Predictions of a model fitted to DFT for real and hypothetical materials (not simulated directly).

At the ML-r2SCAN+rVV10 level, Cd2SnSiAs4 in I-4 shows a CBM effective mass of 0.059 m0.
According to ML-r2SCAN, quasi-harmonic to first order, Ra3MgTaNbO9 in C2/c has a mean linear thermal expansion coefficient at room temperature from r2SCAN of 10.7 10⁻⁶/K.